formula	space group	theory	result
WMoLaAcSe$_{7}$	P$\bar{1}$, no. 2	ML-r2SCAN+U and HSE06	electronic part of the polarisability (α$_{el}$) 46.9 Å³ per formula unit
RuNbAs	F$\bar{4}$3m, no. 216	ML-DFT (r2SCAN)	mean sound speed 3.31 km s⁻¹